A fitted model's guesses for known or invented materials (not simulated directly)

At the ML-r²SCAN level, monoclinic KLiTiO3 (C2/c) shows an estimated hydrostatic deformation potential of the gap (dE_g/dlnV) of -0.6 eV.